Estimates from a network trained on simulations for known or invented materials:

* K2Se3Te [P21/c], I_Te: ML-r²SCAN+rVV10 with HSE06 band edges (remark: further charges may be stable) transition level above valence band (0/-1) 1.3 eV
* roterbärite (BiCuPdSe3), Ge_Bi: ML-r²SCAN with HSE06 band edges (remark: further charges may be stable) transition level above valence band (0/-1) 0.1 eV
* ZnO [P1], interstitial Zn: ML-HSE (remark: further charges may be stable) transition level above valence band (0/-1) 3.0 eV
* Ag2AlGaTe4 [I-4], N_Te: ML-DD-RSH-CAM (remark: further charges may be stable) transition level above valence band (0/-1) 0.0 eV
* K2Cu2PaSe4 [Cm], Al on Cu's site: ML-HSE (remark: further charges may be stable) transition level above valence band (0/-1) 1.7 eV
* Cu2MgSSiTe3 [Cm], P_Te: ML-HSE (remark: further charges may be stable) transition level above valence band (0/-1) 0.2 eV
* Bi2O6ScY [R3], O_i: ML-HSE (remark: further charges may be stable) transition level above valence band (0/-1) 1.4 eV
* Ge2SeTe [R3m], Ba_Ge: ML-HSE (remark: further charges may be stable) transition level above valence band (0/-1) 0.4 eV